Predictions of a model fitted to DFT for possibly hypothetical materials (not simulated directly).

| crystal | space group | case | theory | remark | result |
|---|---|---|---|---|---|
| tetragonal Ta2NiO2 | P4/mbm, #127 | (201) surface | ML-r2SCAN | - | WF 3.93 eV |
| Hf5Si3 on Si (111), with Sc segregation | - | - | ML-r2SCAN with HSE06 band edges | this method failed a lab check | barrier height ΦBn 0.34 eV |